Surrogate-model predictions

Compound  Symmetry  System  Method  Remark  Transition level above valence band (+1/0) [eV]
3C-SiC  F-43m  Ni_i–B_C  ML-HSE  shallow levels aren't counted  0.97